Machine-learning estimates for materials that may not exist.

| Crystal | Symmetry | Functional | Stiffness coefficient c13 [GPa] |
|---|---|---|---|
| tetragonal technetium aluminum germanide (Tc9Al10Ge8) | I4mm | ML-r2SCAN meta-GGA | 104 |